Note: every value here is a machine-learned estimate of the named method's result; none was calculated or measured. Some random noise has been added.

Evaluating the pair binding energy (neutral pair from neutral constituents, energy released on pairing) for a Sr–Ru defect pair (Sr_Si–Ru_Ge) in zinc-blende SiGe (#216, ordered alloy) with ML-HSE06 gives 2.03 eV.
Result for zirconium at an interstitial site added to a dopant-vacancy complex of composition Te3V in elemental silicon, ML-HSE06 level, trapping energy (energy released when the neutral cluster binds one more neutral interstitial): 1.4 eV.
Modelling a dopant-vacancy complex of composition AlV in diamond cubic Si with hydrogen at an interstitial site attached with ML-HSE06, one finds that the sequential binding energy (energy with which the preformed neutral cluster holds one further neutral interstitial) is 2.4 eV.
Our ML-HSE06 estimate of the interstitial-to-cluster binding energy for the zinc interstitial added to a complex of one vacancy and two Al on adjoining lattice sites in diamond-cubic Ge (remark: all defects neutral) is 3.4 eV.
Turning to an oxygen–iron defect pair (O_Ge–Fe_Si) in zincblende SiGe (modeled as an ordered alloy), the ML-HSE06 association energy for neutral defects (energy released on pairing) amounts to about 1.6 eV.
If ML-HSE06 is used for the chromium interstitial bound to the vacancy-centred MgV cluster in diamond cubic Si (remark: all defects neutral), the resulting binding energy of the added interstitial is about 2.1 eV.
Evaluating the E_bind (energy cost of separating the pair) for neutral pair from neutral constituents for the Na-Fe pair (Na(i)–Fe(i)) in Si with ML-HSE06 gives about 0.77 eV.
Evaluating the E_b (energy cost of separating the pair) for neutral pair from neutral constituents for the Pt_i–Fe_Si pair in Si with ML-HSE06 gives 1.56 eV.
In ML-HSE06, the binding energy of the complex (positive = bound) for neutral defects associated with Ge on Si's site next to Zr on Si's site in diamond cubic Si (Fd-3m) is about -0.1 eV.
For the complex binding energy (neutral defects, positive = bound) of a complex of a substitutional sulfur atom and a nickel interstitial defect in Ge, ML-HSE06 yields 1.3 eV.
The ML-HSE06 data give the Eb (neutral defects, energy released on pairing) for the Y-Pt pair (Y_Ge–Pt_i) in diamond-cubic Ge (Fd-3m) as about 2.8 eV.
